| compound | space group | functional | remark | highest optical phonon frequency at Γ [cm-1] |
|---|---|---|---|---|
| Fr$_2$RbBe$_3$As$_3$O$_{12}$ | Cmmm, #65 | ML-r2SCAN | without LO-TO splitting | 1036 |
| Ag$_2$MgSnSe$_4$ | I$\bar{4}$2m, #121 | ML-r²SCAN+rVV10 | without LO-TO splitting | 282 |
| Cs$_4$(HAs)$_2$(HAs$_2$) | I$\bar{4}$2d, #122 | ML-r2SCAN | without LO-TO splitting | 1875 |
| Ba$_2$MgO(O$_2$)$_2$ | P$\bar{3}$m1, #164 | ML-r2SCAN | without LO-TO splitting | 929 |
| CsC$_4$O$_3$N$_2$H$_4$I | P$\bar{1}$, #2 | ML-r2SCAN | without LO-TO splitting | 3371 |
| GdB$_3$O$_6$ | Ibam, #72 | ML-r2SCAN | without LO-TO splitting | 1432 |
| BaMoO$_4$ | Pnma, #62 | ML-r²SCAN+U | without LO-TO splitting | 932 |
| V$_8$Zn$_7$Si$_7$HgS$_{35}$O$_3$ | P1, #1 | ML-r²SCAN+U | without LO-TO splitting | 800 |